Rough figures, taken from calculations and perturbed at random

F in place of one O atom paired with an Y_Hf substitution in Hf0.5Zr0.5O2 in hafnia's polar orthorhombic form, with Hf and Zr in alternate (001) planes was studied in approximate HSE06, where its binding energy (positive if they attract) (F_O(+1) + Y_Hf(-1) → F_O–Y_Hf(0)) equals 1.16 eV.
A Si atom occupying a N site beside a P_Si substitution in β-Si3N4 was studied in approximate HSE06 (remark: some electrons of P_Si–Si_N(-4) may be the host's own; P_Si–Si_N(-4) may not be converged; P_Si–Si_N can rearrange into a lower defect; the host may rearrange around P_Si–Si_N(-4); some electrons of P_Si(-3) may be the host's own), where its binding energy with the Fermi level at the conduction band's bottom equals 2.9 eV.
Within approximate HSE06, the nearest-neighbour pair of substitutional C on the O site and Ca on the Al sublattice in α-Al2O3 is found to have a binding energy (positive if they attract) (C_O(+2) + Ca_Al(-1) → C_O–Ca_Al(+1)) of 2.24 eV.
Within approximate HSE06, the La_Zr substitutional defect adjacent to the Ga_Zr substitutional defect in baddeleyite (ZrO2) (remark: the host may rearrange around Ga_Zr–La_Zr(+1); a lower state of Ga_Zr–La_Zr(+1) may be missing; the host may rearrange around Ga_Zr(+2); the host may rearrange around La_Zr(+2)) is found to have a Fermi-level-dependent binding energy at the host's own trapped hole's level of 1.49 eV.
Li in place of one Mg atom paired with a missing Mg atom in MgO (Fm-3m) was studied in approximate HSE06, where its binding energy with pair and constituents neutral equals 1.22 eV.
The In_Ge-S_Ge pair in diamond-cubic Ge (Fd-3m) was studied in approximate HSE06, where its pair binding energy (In_Ge(-1) + S_Ge(+2) → In_Ge–S_Ge(+1)) equals 1.45 eV.
The 1NN complex of a vacant Hf site with a vacancy on the O sublattice in monoclinic HfO2 (P21/c) was studied in approximate HSE06 (remark: v_Hf–v_O(-4) may not be converged; v_Hf(-4) may not be converged), where its binding energy (positive if they attract) (v_Hf(-4) + v_O(0) → v_Hf–v_O(-4)) equals 0.01 eV.
Si occupying one Ga site paired with the Ca_Ga substitutional defect at nearest-neighbour distance in wurtzite GaN was studied in approximate HSE06, where its neutral complex dissociation energy equals 3.4 eV.
Within approximate HSE06, a missing P atom beside O at a P site in zinc-blende InP (remark: the host may rearrange around O_P–v_P(+2)) is found to have a binding energy at E_F = mid-gap of 0.1 eV.
F on O's site next to F on O's site in monoclinic Ga2O3 was studied in approximate HSE06, where its pair binding energy for a Fermi level at the conduction band's bottom equals -0.37 eV.
Within approximate HSE06, the V_As-H_i pair in c-BAs (remark: v_As–H_i(0) can rearrange into a lower defect; v_As–H_i can rearrange into a lower defect; v_As(0) can rearrange into a lower defect) is found to have a Fermi-level-dependent binding energy at mid-gap of 3.84 eV.
Ca on Y's site next to N on O's site in C-type Y2O3 was studied in approximate HSE06 (remark: the host may rearrange around Ca_Y–N_O(+5); Ca_Y–N_O(+5) may not be converged; the host may rearrange around Ca_Y(+1)), where its defect-pair binding energy for Ca_Y(+1) + N_O(+4) → Ca_Y–N_O(+5) equals 1.24 eV.
The nearest-neighbour configuration of the As_Ga substitutional defect and B occupying one Ga site in zinc-blende GaAs (F-43m) was studied in approximate HSE06, where its binding energy (positive if they attract) (between neutral defects) equals 0.34 eV.
Within approximate HSE06, the Na_Zn-Zn_i pair in wurtzite ZnO (remark: Na_Zn–Zn_i(+1) has rearranged away from the named sites; a level of Na_Zn may be missing) is found to have a binding energy (positive if they attract) (Na_Zn(-1) + Zn_i(+2) → Na_Zn–Zn_i(+1)) of 2.36 eV.
Within approximate HSE06, a complex of Si substituting for C and a C_i interstitial in 4H-SiC (remark: Si_C–C_i(+2) has rearranged away from the named sites) is found to have a binding energy associated with Si_C(0) + C_i(+2) → Si_C–C_i(+2) of 3.24 eV.
Within approximate HSE06, the nearest-neighbour configuration of the Y-on-Al substitution and Zn occupying one Al site in wurtzite AlN is found to have a binding energy associated with Y_Al(0) + Zn_Al(0) → Y_Al–Zn_Al(0) of 0.46 eV.